Estimates from a network trained on simulations for real and hypothetical materials (not first-principles results):

With ML-r²SCAN+rVV10 with HSE06 band edges, we obtain for a film of P21/c Ba2TiO4(10-1) on P42/mnm MgF2(100) a VBO (film relative to the substrate) of 3.46 eV. Calculations on RhIrB2 [C2/m] with ML-DFT-r2SCAN yield an average linear thermal expansion coefficient at 300 K of 6.8 ppm/K. With ML-DFT-HSE06, we obtain for Sc3S2 [R-3c] a predicted electronic band gap of 0.00 eV. Calculations on GdHfBiO5 [P1] with ML-r²SCAN+rVV10 yield a ΔHf of -3.04 eV/atom. Calculations on K2SnSe3 [P-1] with ML-DFT-r2SCAN yield an optical dielectric constant calculated with r2SCAN of 4.21. With ML-DFT-r2SCAN, we obtain for the Ba5Sn2Bi (112) surface [I4/mcm] a specific surface energy of 0.46 J m⁻². Calculations on KY2SbS4 [Cmcm] with ML-DFT-r2SCAN (remark: without LO-TO splitting) yield an ω_max(Γ) of 330 cm^-1. Calculations on a film of Fm-3m SrO(100) on F-43m TiNiSn(110) with ML-r²SCAN+rVV10 with HSE06 band edges yield a VBO (film relative to the substrate) of -3.09 eV. Calculations on C6H20CoCl2O12 [P-1] with ML-r²SCAN+U+rVV10 yield a mh of 17.7 mₑ. Calculations on Cu(111) on CaF2(111) (fluorite structure) with ML-r²SCAN+rVV10 with HSE06 band edges yield an n-type barrier height of 3.99 eV. Calculations on CaPt2Hg2O4 [P4/nbm] with ML-GW (G0W0 from r²SCAN) yield a predicted electronic band gap of 0.71 eV. Calculations on a single P ↔ Rh site swap in Rh3P [Pnma] (charge: 0) with ML-DFT-r2SCAN yield a formation energy of a close antisite pair of 3.07 eV. Calculations on HfRhAgAu [P4mm] with ML-DFT-r2SCAN yield an intraband plasma frequency of 4.57 eV. Calculations on the Al0.9375Ga0.0625As0.4375Sb0.5625/Hg0.0625Cd0.9375S0.8125Se0.0625Te0.125 interface on AlP(001) with ML-HSE06 + spin-orbit coupling (remark: this method failed a lab check) yield a CBO (second layer relative to the first layer) of -0.52 eV. With ML-DFT-r2SCAN, we obtain for TiIn2 [I41/amd] an intrinsic resistivity at 300 K of 37.3 micro-ohm cm. With ML-r²SCAN+rVV10, we obtain for a-S38Ge15Ta47 (remark: a learned potential made the glass) a density (d) of 10.16 g cm⁻³. With ML-DFT-r2SCAN, we obtain for amorphous Si87Ti13 oxide (remark: a learned potential made the glass) a predicted band gap (tail states included) of 4.00 eV. Calculations on the V2Pd4S3N3 (10-13) surface [P3m1] with ML-RPBE yield an E_ads(H) from RPBE of -0.39 eV. Calculations on Ba4Nb3VO12 [Im-3m] with ML-DFT-HSE06 yield a predicted electronic band gap of 0.00 eV. Calculations on Sr3Al2F12 [Pnnm] with ML-DFT-r2SCAN yield a bulk modulus B of 64 GPa. Calculations on TlReAgPtF10 [P-31c] with ML-DFT-HSE06 yield a predicted electronic band gap of 2.96 eV. Calculations on amorphous Ta50Y40Al10 oxynitride with 8% N with ML-DFT-r2SCAN (remark: a learned potential made the glass) yield a static relative permittivity εr of 19.2. Calculations on Ba4MgAs2O10 [P4/nmm] with ML-r²SCAN+rVV10 yield a bulk modulus B of 101 GPa. Calculations on the manganese tellurite (100) surface [Pbca] with ML-DFT-r2SCAN yield a VBM depth below vacuum of 4.82 eV.